Predictions of a model fitted to DFT (not first-principles results)

trigonal MgCl₂(0001) on cubic CaS(100) was studied in ML-r2SCAN+rVV10 with HSE06 band edges, where its barrier height for holes going from MgCl₂ to CaS equals -3.8 eV.

cubic C(111) on rhombohedral Bi₂Se₃(0001) was studied in ML-r2SCAN+rVV10 with HSE06 band edges, where its barrier height for holes going from C to Bi₂Se₃ equals -0.9 eV.

Within ML-r2SCAN+rVV10 with HSE06 band edges, cubic CdS(110) on cubic La₂O₃(110) is found to have a barrier height for holes going from CdS to La₂O₃ of 0.7 eV.

Within ML-r2SCAN+rVV10 with HSE06 band edges, rhombohedral TlBiTe₂(0001) on cubic Rb₂TeCl₆(111) is found to have a barrier height for holes going from TlBiTe₂ to Rb₂TeCl₆ of 2.5 eV.

Within ML-r2SCAN+rVV10 with HSE06 band edges, cubic ZnS(110) on cubic YN(100) is found to have a barrier height for holes going from ZnS to YN of -0.9 eV.

Within ML-r2SCAN+rVV10 with HSE06 band edges, monoclinic As₂Te₃(100) on orthorhombic PtF₄(010) is found to have a barrier height for holes going from As₂Te₃ to PtF₄ of 1.9 eV.

P-3m1 CaMg2As2(10-11) on C2/m AlNbO4(110) was studied in ML-r2SCAN+rVV10 with HSE06 band edges, where its barrier height for holes going from CaMg₂As₂ to AlNbO₄ equals 4.0 eV.

Within ML-r2SCAN+rVV10 with HSE06 band edges, cubic NaBr(100) on orthorhombic InGaN₂(100) [wurtzite (11-20)] is found to have a barrier height for holes going from NaBr to InGaN₂ of -2.1 eV.

Within ML-r2SCAN+rVV10 with HSE06 band edges, monoclinic Al₂O₃(100) on rhombohedral NaErS₂(101̄4) (remark: 4f levels left out) is found to have a barrier height for holes going from Al₂O₃ to NaErS₂ of -2.3 eV.

Within ML-r2SCAN+rVV10 with HSE06 band edges, orthorhombic Li₃PO₄(100) on orthorhombic Bi₂TeO₆(110) is found to have a barrier height for holes going from Li₃PO₄ to Bi₂TeO₆ of -0.5 eV.

rhombohedral GaF₃(0001) on rhombohedral InF₃(0001) was studied in ML-r2SCAN+rVV10 with HSE06 band edges, where its barrier height for holes going from GaF₃ to InF₃ equals -0.4 eV.

Within ML-r2SCAN+rVV10 with HSE06 band edges, rhombohedral AgScO₂(0001) on tetragonal CuGaS₂(110) is found to have a barrier height for holes going from AgScO₂ to CuGaS₂ of -0.2 eV.

Within ML-r2SCAN+rVV10 with HSE06 band edges, orthorhombic PtF₄(110) on tetragonal NiSi₃P₄(102) is found to have a barrier height for holes going from PtF₄ to NiSi₃P₄ of -1.5 eV.

Within ML-r2SCAN+rVV10 with HSE06 band edges, orthorhombic TlI(010) on orthorhombic OsSb₂(110) is found to have a barrier height for holes going from TlI to OsSb₂ of -0.4 eV.

Within ML-r2SCAN+rVV10 with HSE06 band edges, F-43m BN(110) on Pm-3m ScF3(110) is found to have a barrier height for holes going from BN to ScF₃ of 4.1 eV.

Within ML-r2SCAN+rVV10 with HSE06 band edges, rhombohedral Sb₂Te₂Se(0001) on tetragonal AgGaTe₂(110) is found to have a barrier height for holes going from Sb₂Te₂Se to AgGaTe₂ of 0.3 eV.

Within ML-r2SCAN+rVV10 with HSE06 band edges, tetragonal TlInTe₂(110) on rhombohedral Al₂O₃(011̄2), coincidence cell 2 is found to have a barrier height for holes going from TlInTe₂ to Al₂O₃ of 3.5 eV.

Within ML-r2SCAN+rVV10 with HSE06 band edges, P-4m2 AlInP2(100) [zincblende (110)] on P2/c Lu2WO6(100) is found to have a barrier height for holes going from AlInP₂ to Lu₂WO₆ of 3.3 eV.

Within ML-r2SCAN+rVV10 with HSE06 band edges, orthorhombic BaZnOS(011) on rhombohedral MgB₉N(101̄1) is found to have a barrier height for holes going from BaZnOS to MgB₉N of -0.8 eV.

Within ML-r2SCAN+rVV10 with HSE06 band edges, orthorhombic AlGaN₂(010) [wurtzite (10-10)] on cubic BAs(110) is found to have a barrier height for holes going from AlGaN₂ to BAs of -2.4 eV.

Within ML-r2SCAN+rVV10 with HSE06 band edges, cubic NaF(100) on rhombohedral SrCN₂(011̄2) is found to have a barrier height for holes going from NaF to SrCN₂ of -4.0 eV.

Within ML-r2SCAN+rVV10 with HSE06 band edges, hexagonal BaAgP(101̄0) on TiO₂(112) (I4₁/amd) is found to have a barrier height for holes going from BaAgP to TiO₂ of 3.6 eV.

orthorhombic RuAs₂(010) on cubic InP(111)B was studied in ML-r2SCAN+rVV10 with HSE06 band edges, where its barrier height for holes going from RuAs₂ to InP equals -0.1 eV.

Cmc21 HfGeTe4(010) on Imma MgB7(011) was studied in ML-r2SCAN+rVV10 with HSE06 band edges, where its barrier height for holes going from HfGeTe₄ to MgB₇ equals 0.7 eV.